ML-r²SCAN+rVV10 predicts that Pb0.39Ta0.35Si0.26O1.78 glass (remark: a learned potential made the glass) has a density ρ of 6.7 g/cm^3.

ML-r²SCAN+rVV10 predicts that Se0.48Si0.22Sn0.19S0.11 glass (remark: a learned potential made the glass) has a Young's modulus (Y) of 18 GPa.

ML-r2SCAN predicts that the I impurity in Cu at T = 400 K has a grain-boundary segregation free energy ΔG_seg of -1.3 eV.

ML-r2SCAN gives a TaSi2/ZnS(001) Schottky junction an interface energy E_int of 1.5 J/m².

ML-r²SCAN+rVV10 predicts that BL VTaTe3 (remark: this method failed a lab check) has a work of separation W_sep of 0.34 J/m².

ML-r²SCAN+U gives InCoSe3 (Pnma, No. 62) an effective mass of holes of 1.6 m_0.

ML-r2SCAN gives Cu2Mn3Se4 (Pna21, No. 33) an ε∞ (r2SCAN) of 8.

ML-r2SCAN predicts that Mg4MnN4 (P-1, No. 2) has a predicted bandgap energy of 0.4 eV.

ML-r²SCAN+rVV10 gives RbY3Sc4Te11 (P-4m2, No. 115) a predicted bandgap energy of 0.3 eV.

ML-r²SCAN+rVV10 predicts that Y2BSb4 (I41/amd, No. 141) has a predicted bandgap energy of 0.0 eV.

ML-r2SCAN gives amorphous SiO2/HfO2 with an oxide layer of 75% Te and 25% Ca (remark: a learned potential made the glass; this method failed a lab check; the HfO2 is largely crystalline) a threshold-voltage change (ΔVTH) of -0.81 V.

ML-r2SCAN predicts that TlPd2TiO5 (P4mm, No. 99) has a plasma frequency of 2.3 eV.